Formula; Symmetry; Case; Functional; Result
intermetallic In5Cu2Bi(112) surface; I4/mcm; -; an ML model of the study of adsorption in HSE06 (starting from r2SCAN's structures); adsorption energy of CO by HSE06 -0.49 eV
intermetallic ScZr2Zn(011) surface; Pnnm; -; ML-r2SCAN meta-GGA; adsorption energy of NH3 by r2SCAN -1.26 eV
LaRh4Si4; I4/m; (110) surface; ML-RPBE; adsorption energy of N by RPBE -0.40 eV
Sn9As6OSe2(111) surface; P1; -; an ML model of the study of adsorption in HSE06+D4 (starting from r2SCAN's structures); adsorption energy of CO by HSE06+D4 -0.49 eV
O2Cr4Si5; Ibam; (001) surface; ML-r2SCAN meta-GGA; adsorption energy of Cl by r2SCAN -1.26 eV
intermetallic ScPtZn(130) surface; Cmcm; -; ML-RPBE; adsorption energy of H by RPBE -0.21 eV
palladium silicide Pd2Si; P-62m; (11-21) surface plane; ML-RPBE; adsorption energy of CH3 by RPBE 0.72 eV
B6As(100) surface; Pmna; -; an ML model of the study of adsorption in HSE06 (starting from r2SCAN's structures); adsorption energy of CO by HSE06 -1.67 eV
intermetallic SnIr3(110) surface; Pm-3m; -; ML-RPBE; adsorption energy of H by RPBE -0.52 eV
intermetallic Ru5Ni7(0001) surface; P3m1; -; an ML model of the study of adsorption in HSE06+D4 (starting from r2SCAN's structures); adsorption energy of OH by HSE06+D4 -0.18 eV
Cr2Br3Cl3(10-17) surface; R3; -; an ML model of the study of adsorption in HSE06+D4 (starting from r2SCAN+rVV10's structures); adsorption energy of CO by HSE06+D4 -0.61 eV
intermetallic TiSn2(011) surface; Fddd; -; ML-RPBE; adsorption energy of Cl by RPBE -1.47 eV